A fitted model's guesses for known or invented materials (not simulated directly)

compound	space group	case	functional	remark	result
Al5As3S3	Pc	Se on As's site	an ML model of the study of a defect (r²SCAN+rVV10, against HSE06's band edges)	further charges may be stable	defect formation energy at mid-gap under the most favorable growth conditions 0.2 eV
Na2Sc6Zn5Hg12Ir6	Pmm2	-	ML-r²SCAN+rVV10	-	predicted VBM–CBM gap 0.0 eV